Values estimated by a neural network for materials that may not exist (not calculations)

When a dilute As solute in Ru in P63/mmc is calculated with ML-r²SCAN, the solution energy referenced to the solute's elemental chemical potential is 0.7 eV.